These calculated values have been blurred a little, so none is exact.

For the segregation energy per defect for a Σ3(111) grain boundary in Cu with O for its tight atom, in a 7-fold cell, the approximate r2SCAN (VASP, on a learned potential's structure, cutoff ev: 450, mesh ang: 32) value is 0.2 eV.
Note on P for Si in plane 2 (site 4, with 1 Ti and 4 Si as neighbours) at a contact of amorphous Ti0.33Si0.67 on Si, sample 2: shift of the electron barrier with approximate r2SCAN (VASP, relaxed, cells: 2) is about -0.3 eV.
In this work, the binding energy (positive if they attract) (Hf_Al(+1) + Hf_Al(+1) → Hf_Al–Hf_Al(+2)) for a hafnium–hafnium defect pair (HfAl–HfAl) in wurtzite AlN (P6_3mc) at the approximate r²SCAN level is about -0.58 eV.
Evaluating the electron barrier from the first layer into the second for an In0.5Ga0.5As0.8125P0.1875/In0.4375Al0.0625Ga0.5As heterostructure on a (001) InP substrate with approximate HSE06 + SOC gives about -0.07 eV.
Using approximate HSE06, we find that the transition level below conduction band (0/-1) for Cd on Ga's site next to In on Ga's site in wurtzite GaN (P63mc) is about 2.73 eV.
In the approximate HSE06 description of N on O's site next to interstitial F in monoclinic ZrO2 (P21/c) (remark: N_O–F_i(+6) can rearrange into a lower defect; the host may rearrange around N_O–F_i(+6); N_O–F_i(+6) may not be converged; N_O–F_i(+4) can rearrange into a lower defect; the host may rearrange around N_O–F_i(+4); N_O–F_i can rearrange into a lower defect), the transition level above valence band (+6/+4) is 0.8 eV.
Going by approximate HSE06, the binding energy (positive if they attract) (In_Hf(-1) + Sn_Hf(0) → In_Hf–Sn_Hf(-1)) for an indium–tin defect pair (InHf–SnHf) in monoclinic HfO2 (P2_1/c) should be about -0.21 eV.
Approximate r2SCAN+rVV10 with HSE06 band edges puts the conduction offset (film less substrate) for a La2SiO5 (100)/AlP (111)A junction at about 1.22 eV.
In approximate HSE06, the migration barrier (in all three dimensions) associated with interstitial sulfur diffusion in rhombohedral LiTaO3 (R3c, +2 charge state) is about 1.0 eV.
For a strontium–hydrogen defect pair (Sr_Hf–H_i) in ordered Hf0.5Zr0.5O2 (Pc, ordered alloy structure), approximate HSE06 gives the metastable transition level above valence band (-2/-3) as 1.95 eV.
In this work, the transition level above valence band (-3/-4) for Ca on Al's site next to Ge on Al's site in α-Al2O3 (R-3c) (remark: some electrons of Ca_Al–Ge_Al(-3) may be the host's own; some electrons of Ca_Al–Ge_Al(-4) may be the host's own) at the approximate PBE0 level is about 8.9 eV.
Approximate HSE06 + SOC hole barrier from the first layer into the second for a Ga0.1875In0.8125As/InAs heterostructure on a (001) GaP0.1875Sb0.8125 substrate: 0.0 eV.
